{"compound": "Ta5Ba3O12", "space_group": "R-3", "method": "ML-HSE", "predicted bandgap energy [eV]": 0.00}
{"compound": "amorphous Y42.6Sr3.2O28.2N26", "method": "ML-r2SCAN+rVV10", "remark": "a learned potential made the glass", "mass per unit volume [g/cm3]": 4.94}
{"compound": "amorphous Ge28.6Al10.6O36.5N24.3", "method": "ML-r²SCAN", "remark": "a learned potential made the glass", "energy of formation per atom [eV atom⁻¹]": -1.69}
{"compound": "Au (111)–Y2Si2O7 (111) interface", "method": "ML-r2SCAN+rVV10 with HSE06 band edges", "ΦBn [eV]": 3.40}
{"compound": "RuB2 on a H-terminated diamond (001) substrate", "method": "ML-r²SCAN", "interfacial energy per unit area (γ_int) [J/m^2]": 2.66}
{"compound": "hexagonal Hf2ZnC", "space_group": "P6_3/mmc", "method": "ML-r²SCAN", "resistivity ρ at 300 K [uOhm cm]": 36.8}
{"compound": "CuAu(101) on La2O3(0001) (A-type sesquioxide structure)", "method": "ML-r2SCAN+rVV10 with HSE06 band edges", "ΦBn [eV]": 2.65}
{"compound": "cubic NiSeTe", "space_group": "P2_13", "system": "(201) facet", "method": "ML-r²SCAN", "E_vac − EF [eV]": 4.93}
{"compound": "hexagonal PdCo", "space_group": "P-6m2", "system": "(0001) facet", "method": "ML-r²SCAN", "surface energy σ [J/m^2]": 1.62}
{"compound": "KOsBeH7", "space_group": "C2221", "method": "ML-r²SCAN", "hole effective mass [m_e]": 9.3}
{"compound": "monoclinic Li2MnB5O10", "space_group": "P2_1/c", "method": "ML-r2SCAN+U", "predicted bandgap energy [eV]": 1.91}
{"compound": "amorphous tin-gallium (82 at.% Sn and 18 at.% Ga)", "method": "ML-r2SCAN with HSE06's shift", "remark": "a learned potential made the glass; this method failed a lab check", "predicted band gap energy by the Tauc method [eV]": 0.49}
{"compound": "amorphous Al12.5Hf10.3La7.3Zr6.6O63.4", "method": "ML-r2SCAN with HSE06's shift", "remark": "a learned potential made the glass; this method failed a lab check", "predicted band gap energy by the Tauc method [eV]": 5.53}
{"compound": "P63/mmc Ti3AlC2(0001) on P63/mmc Re(0001)", "method": "ML-r2SCAN+rVV10", "remark": "this method failed a lab check", "work of separation [J/m^2]": 5.02}
{"compound": "amorphous La13.3Hf9.2Y8.5Si5.9O63", "method": "ML-r2SCAN+rVV10", "remark": "a learned potential made the glass", "Young's modulus E [GPa]": 98}
{"compound": "tetragonal CoNiPt2", "space_group": "P4/mmm", "system": "(102) facet", "method": "ML-RPBE", "H adsorption energy (RPBE) [eV]": -0.34}